Task: estimate the ML-r2SCAN+rVV10 with HSE06 band edges result for the cubic AlAs(110)/tetragonal HfSiO4(101) interface.
Answer: VBO (AlAs relative to HfSiO4) 3.2 eV

Q: What does ML-PBEsol give for the (112) surface plane of Nb2NiPd9 [P4/mmm, no. 123]?
A: The electron work function is 5.0 eV.

Task: estimate the ML-HSE06 + SOC result for the In0.0625Al0.4375Ga0.5P–Ga0.75In0.25P heterointerface, pseudomorphic on In0.5625Al0.4375P(001) (remark: this method failed a lab check).
Answer: VBO (In0.0625Al0.4375Ga0.5P relative to In0.25Ga0.75P) -0.2 eV

Q: What does ML-HSE06+D3 give for GaF5 [Cmc2_1, no. 36]?
A: The formation energy from the elements is -1.8 eV/atom.

Q: What does ML-r2SCAN give for the (120) surface plane of KHI2 [Pnnm, no. 58]?
A: The surface energy per unit area is 0.1 J/m².

Task: estimate the ML-r2SCAN+rVV10 result for Sr2CaSbAs [P21/m] (at 300 K).
Answer: lattice contribution to thermal conductivity in the isotopically pure limit 1.3 W m-1 K-1

Task: estimate the ML-HSE06 result for Rb6Ce3Y3Be8Te14Se6 [P-1, no. 2].
Answer: predicted energy band gap 2.4 eV

Q: What does ML-r2SCAN give for the (011) surface plane of arsenopyrite-type RuSbS (from the bulk band edges)?
A: The VBM depth below vacuum is 4.9 eV.